- Ru4Si3 (010) [Pnma] grown on TaN (100) [Fm-3m]: ML-r2SCAN+rVV10 (remark: this method failed a lab check) ideal work of separation 3.08 J m-2
- Zr5O2 (010) (space group C2/c): ML-r2SCAN surface energy per unit area 1.88 J m-2
- Mo(110) on Hf-ended SrHfO3(101) (orthorhombic perovskite structure): ML-r2SCAN+rVV10 with HSE06 band edges n-type Schottky barrier height 2.08 eV
- Li3BS3 (space group Pnma), selenium dopant on a sulfur site (Se_S): ML-HSE06 (remark: further charges may be stable) acceptor level (-1/0) above Ev 4.21 eV
- Sr7GeN6 (space group Pbcn), lanthanum dopant on a strontium site (La_Sr): ML-HSE06 (remark: further charges may be stable) donor level (0/+1) above Ev 2.19 eV
- ScAl3N4 (space group Amm2): ML-r2SCAN effective mass (holes) 2.11 m_e
- ScZrCoNiAs2 (space group R3m), germanium dopant on an arsenic site (Ge_As): ML-r2SCAN+rVV10 with HSE06 band edges (remark: further charges may be stable) acceptor level (-1/0) above Ev 0.03 eV
- a-MgSiTiOxNy (Mg:Si:Ti = 56:37:7, O:N = 89:11): ML-r2SCAN (remark: a learned potential made the glass) energy of formation per atom -2.73 eV/atom
- W2As3TeSe3 (space group P312), hydrogen at an interstitial site (H_i): an ML model of the study of a defect (r2SCAN+rVV10, against HSE06's band edges) (remark: further charges may be stable) E_form (mid-gap Fermi level, growth conditions favoring the defect) 1.46 eV
- PdS (101) [P4_2/m] grown on BaZnOS (110) [Cmcm]: ML-r2SCAN+rVV10 (remark: this method failed a lab check) ideal work of separation 1.25 J m-2
- MgHg3S4 (space group P-43m), gold dopant on a mercury site (Au_Hg), at the defect's most favorable μ limit: ML-r2SCAN+rVV10 with HSE06 band edges (remark: further charges may be stable) ΔHf (EF = E_VBM + Eg/2) 0.82 eV
- Cu2HgSiTe4 (001) [I-42m] grown on ZnF2 (101) [P4_2/mnm]: ML-r2SCAN+rVV10 (remark: this method failed a lab check) ideal work of separation 0.38 J m-2
- Mn5Al8 (space group I-43m): ML-r2SCAN predicted electronic band gap 0.00 eV
- Ba3AsN2 (space group P-62m): ML-r2SCAN+rVV10 me* 0.62 m_e
- Ge4SeTe3 (01-1) (space group P-1): ML-r2SCAN+D4 ionization potential (IP) 4.72 eV
- KBe4Sb2P (space group R-3m), (01-18) surface: ML-RPBE ΔE_OH* (RPBE) -0.83 eV
- CaZr2O5 (110) (space group Pbam), from the bulk band edges: ML-r2SCAN ionization potential (IP) 6.34 eV
- interface of InAs0.3125P0.6875 with Al0.375Ga0.625As0.5625Sb0.4375 on a (001) InAs substrate: ML-HSE06+SOC (remark: this method failed a lab check) ΔEc (Al0.375Ga0.625As0.5625Sb0.4375 relative to InAs0.3125P0.6875) 0.47 eV
- fcc Rh, isolated Ni impurity: ML-r2SCAN heat of solution with respect to the pure elemental solute 0.16 eV
- CaRh6In5 (space group Cmmm): ML-r2SCAN intraband plasma frequency 3.89 eV
- NbRuSe4 (2L): ML-r2SCAN+rVV10 (remark: this method failed a lab check) W_sep 0.371 J m-2
- Sb4CuH5 (110) (space group I4/m): ML-r2SCAN surface energy per unit area 0.09 J m-2
- WSe2 monolayer/Nb2CS2 interface: ML-r2SCAN+rVV10 with HSE06 band edges (remark: this method failed a lab check) n-type Schottky barrier height 1.85 eV
- RbO (011) [Immm] grown on HfGe2 (010) [Cmcm], fit 2: ML-r2SCAN+rVV10 (remark: this method failed a lab check) ideal work of separation 0.46 J m-2
- interface of GaP0.5625Sb0.4375 with Al0.6875Ga0.3125As on a (110) In0.55Ga0.45As substrate: ML-HSE06+SOC (remark: this method failed a lab check) ΔEv (GaP0.5625Sb0.4375 relative to Al0.6875Ga0.3125As) 0.53 eV
- FeAl7N8 (space group Cm): ML-r2SCAN r2SCAN high-frequency relative permittivity 4.94
- a-SiAlScOxNy (Si:Al:Sc = 59:33:8, O:N = 67:33): ML-r2SCAN (remark: a learned potential made the glass) energy of formation per atom -2.35 eV/atom
- VP on ZnO (000-1): ML-r2SCAN with HSE06 band edges (remark: this method failed a lab check) n-type Schottky barrier height -0.15 eV
- a-SiAlMgSrOxNy (Si:Al:Mg:Sr = 42:23:23:12, O:N = 50:50): ML-r2SCAN+rVV10 (remark: a learned potential made the glass) ΔE_form -2.12 eV/atom
- ZnIn8Bi2 (space group Immm): ML-r2SCAN predicted electronic band gap 0.00 eV
- Zr4ZnPt3 (001) (space group Cm): ML-r2SCAN surface energy per unit area 1.65 J m-2
- interface of In0.75Ga0.25As0.25Sb0.75 with Al0.5Ga0.5As0.25Sb0.75 on a (001) InP substrate: ML-HSE06+SOC (remark: this method failed a lab check) ΔEc (Al0.5Ga0.5As0.25Sb0.75 relative to In0.75Ga0.25As0.25Sb0.75) 0.65 eV